Learned estimates of DFT results for real and hypothetical materials (not simulated directly).

According to an ML model of the study of a defect (r2SCAN+rVV10, against HSE06's band edges), Sr on Cs's site in Cs2TiSe3 (Cmcm) (remark: further charges may be stable) has a defect formation energy at mid-gap under the most favorable growth conditions of 0.33 eV.
According to an ML model of the study of a defect (r2SCAN+rVV10, against HSE06's band edges), a Pt_i center in Ga4Sb3As (#215) (remark: further charges may be stable) has a defect formation energy at mid-gap under the most favorable growth conditions of 2.13 eV.
According to ML-r2SCAN with HSE06 band edges, a Fe_Zn center in Bi6ZnO7(PO4)2 (#5) (growth conditions giving the lowest defect formation energy) (remark: further charges may be stable) has a defect formation energy E^f for a mid-gap Fermi level of -0.46 eV.
At the ML-r2SCAN+rVV10 with HSE06 band edges level, a Li_Cd center in HgCdTe2 (#156) (growth conditions giving the lowest defect formation energy) (remark: further charges may be stable) shows a defect formation energy E^f for a mid-gap Fermi level of 0.25 eV.